Within ML-r2SCAN+rVV10 with HSE06 band edges, a francium vacancy in Fr2Ni3Se4 (No. 69) (in the growth regime where the defect forms most readily) (remark: further charges may be stable) is found to have a formation energy (E_F = E_g/2) of 0.4 eV.

Within ML-r2SCAN with HSE06 band edges, Co vacancy in Sr2CoTaO6 (Fm-3m) (in the growth that favours it most) (remark: further charges may be stable) is found to have a formation energy (E_F = E_g/2) of 3.4 eV.